Estimates, from a fitted model

# ML-estimated electrical resistivity [μΩ cm]; ML-estimated total thermal conductivity [W/(cm K)]; ML-estimated atomic volume [Å³]; ML-estimated CTE [10⁻⁶/K]
B2Te4Rh5 | 58 0.158 17.15 10
Ce2.85Nd0.15InC0.934N0.025 [Pm-3m] | 177 0.0137 26.6 10
LiFe3S | 170 0.066 13.16 15
Ta0.8Mo0.2 | 21.6 0.395 17.58 6.8
TiEuGe3 | 115 0.074 19.85 13
CaSbBr | 65 0.060 29.3 23
LaSb2Rh2 | 75 0.123 21.1 14
Hf0.9Nb0.1V2 | 82 0.125 16.64 7.3